Surrogate-model predictions

{"formula": "β-Ga2O3", "case": "interstitial Re atom in the +3 charge state", "xc": "surrogate r2SCAN", "long-range migration barrier [eV]": 1.46}
{"formula": "monoclinic HfO2", "case": "interstitial hafnium paired with a Mn_i interstitial", "xc": "surrogate HSE06", "energy lowering upon pairing, Hf_i(+1) + Mn_i(-1) → Hf_i–Mn_i(0) [eV]": 1.25}
{"formula": "zinc-blende GaAs", "sg": "F-43m", "case": "complex of Cu on the Ga site and Nb on the Ga site", "xc": "ML-predicted HSE06", "remark": "shallow levels aren't counted", "transition level for -1/-2 relative to the VBM [eV]": 1.28}
{"formula": "Al2O3", "sg": "C2/m", "case": "interstitial N in the +1 charge state, θ-phase", "xc": "ML-estimated r2SCAN", "long-range migration barrier [eV]": 1.52}
{"formula": "4H-SiC", "case": "F at a C site paired with interstitial Cr", "xc": "ML-estimated HSE06", "binding energy (Fermi level at the conduction band's bottom) [eV]": 2.63}
{"formula": "hexagonal GaN", "case": "In substituting for Ga paired with Nb at a site normally held by Ga at nearest-neighbour distance", "xc": "ML-estimated HSE06", "remark": "shallow levels aren't counted", "+1/0 level relative to the VBM [eV]": 2.72}
{"formula": "cubic diamond (C)", "case": "nearest-neighbor pair of a nitrogen atom at an interstitial site and boron substituting for carbon", "xc": "ML-predicted HSE06", "remark": "shallow levels aren't counted", "+1/0 thermodynamic level (from VBM) [eV]": 0.14}
{"formula": "wurtzite AlN", "case": "Sr-on-Al substitution in the first coordination shell of Li at a site normally held by Al", "xc": "ML-HSE06", "binding energy (positive if they attract) (Li_Al(-1) + Sr_Al(-1) → Li_Al–Sr_Al(-2)) [eV]": 0.27}